Task: estimate the ML-r²SCAN result for the dilute limit of Ge doping in face-centered cubic rhodium.
Answer: ΔH_sol (elemental solute reference) -0.80 eV

Task: estimate the ML-r²SCAN result for Rh5Ta2 in C2/c.
Answer: estimated band gap 0.00 eV

Task: estimate the ML-r²SCAN result for glassy titanium strontium magnesium silicon oxide (Sr/(Ti+Sr+Mg+Si) = 0.18, Mg/(Ti+Sr+Mg+Si) = 0.15, Si/(Ti+Sr+Mg+Si) = 0.11) (remark: a learned potential made the glass).
Answer: estimated gap with tail states 3.22 eV

Task: estimate the ML-r2SCAN on a learned potential's paths result for Cu diffusing interstitially in ZrCuSi in I4mm (path: the easiest).
Answer: activation energy for migration 0.25 eV

Q: What does ML-r2SCAN, quasi-harmonic to first order give for GdNiAg2 in Cmcm?
A: The mean linear thermal expansion coefficient at room temperature from r2SCAN is 15.4 ppm/K.

Task: estimate the ML-r²SCAN result for In12Pd2Pt2Rh in Im-3m.
Answer: shear modulus μ 39.8 GPa

Q: What does ML-r2SCAN with hybrid band edges give for the amorphous Si0.8Hf0.2O1.71N0.19/GaN insulator-semiconductor interface (remark: a learned potential made the glass; this method failed a lab check)?
A: The barrier height for electrons going from GaN to Si0.8Hf0.2O1.71N0.19 is 3.43 eV.

Q: What does ML-r²SCAN give for Cs2CrPoTe2O12 in Pm?
A: The enthalpy of formation is -1.43 eV per atom.

Q: What does ML-r2SCAN+rVV10 give for Cu3Au(111) deposited on MgGa2O4(001) (spinel structure) (remark: this method failed a lab check)?
A: The ideal work of separation (W_sep) is 0.82 J/m2.

Task: estimate the ML-r2SCAN+rVV10 result for glassy BaSiZrON (21.3 at.% Ba, 17 at.% Si, 4.3 at.% Zr, 44.8 at.% O and 12.6 at.% N) (remark: a learned potential made the glass).
Answer: formation energy per atom -2.81 eV per atom

Task: estimate the ML-RPBE result for the (11-1) surface of Y6SbTe2Se3 in C2/m.
Answer: E_ads(C) from RPBE 3.13 eV

Task: estimate the ML-r2SCAN+rVV10 result for α2-Ti3Al(0001) on top of rutile IrO2(110) (remark: this method failed a lab check).
Answer: separation work 6.11 J/m2

Q: What does ML-HSE give for the orthorhombic zirconium tungsten phosphate (100) surface (from the bulk band edges)?
A: The E_vac − E_VBM is 9.28 eV.

Task: estimate the ML-r2SCAN+rVV10 result for the Al2Ga6Sb5P3 (10-14) surface in R-3 (from the bulk band edges).
Answer: E_vac − E_VBM 4.78 eV

Q: What does ML-r²SCAN give for Zr2MnPd in P2/c?
A: The bulk modulus K is 110 GPa.

Q: What does ML-r²SCAN give for melt-quenched amorphous Ni-P-Zr (6 at.% P and 3 at.% Zr, balance Ni) (remark: a learned potential made the glass; the modulus is about 15% above a fully relaxed glass's)?
A: The modulus of elasticity is 125 GPa.

Task: estimate the ML-r²SCAN result for ordered Sr0.5Ca0.5Fe3 in Cmmm.
Answer: estimated band gap 0.00 eV

Q: What does ML-r2SCAN+rVV10 give for the Na2CeAcSe4 (100) surface in P2/m?
A: The surface energy per unit area is 0.56 J/m2.

Q: What does ML-r2SCAN+rVV10 give for the (301) surface of K3Rb9Sb4S16 in I23?
A: The E_vac − E_VBM is 4.17 eV.

Q: What does ML-r²SCAN give for MgRh2Al3 in Cmcm?
A: The plasma frequency is 4.52 eV.

Task: estimate the ML-r²SCAN result for Na2Sr6BePb2O10 in I-43m.
Answer: estimated band gap 2.57 eV

Q: What does ML-HSE give for CrLaAsO in Pmc2_1?
A: The estimated band gap is 0.00 eV.

Q: What does ML-DD-RSH-CAM give for Mo on Sb's site in CsSbH2Cl8 in P-1 (remark: further charges may be stable)?
A: The acceptor level (0/-) above E_v is 3.45 eV.

Task: estimate the ML-r²SCAN result for glassy SiTaYON (21.4 at.% Si, 8.3 at.% Ta, 6.5 at.% Y, 44.6 at.% O and 19.1 at.% N) (remark: a learned potential made the glass).
Answer: formation energy per atom -2.44 eV per atom

Task: estimate the ML-r²SCAN result for lanthanum oxide in Cmc2_1.
Answer: hole effective mass m_h* 3.5 m0

Q: What does ML-r2SCAN+U give for ZnYNiO4 in I4mm?
A: The plasma frequency is 1.83 eV.

Task: estimate the ML-r²SCAN result for a neutral vacancy on the N sublattice in Lu3Zr2N5 in R-3m (N-rich).
Answer: defect formation energy 4.29 eV

Task: estimate the ML-r²SCAN result for NbIr15Zn4 in P4/mmm.
Answer: estimated band gap 0.00 eV

Task: estimate the ML-r2SCAN+rVV10 result for the InRuO3 (010) surface in P2_1/c.
Answer: surface energy per unit area 1.66 J/m2

Task: estimate the ML-r²SCAN result for AgNi5Se8 in F-43m.
Answer: estimated band gap 0.00 eV

Q: What does ML-HSE give for the Na2PtCl4 (111) surface in P4/mmm (from the bulk band edges)?
A: The E_vac − E_VBM is 6.89 eV.

Q: What does ML-HSE06+SOC give for In0.1875Al0.5Ga0.3125As/InAs0.25P0.75 on GaAs(001) (remark: this method failed a lab check)?
A: The barrier height for holes going from In0.1875Al0.5Ga0.3125As to InAs0.25P0.75 is -0.09 eV.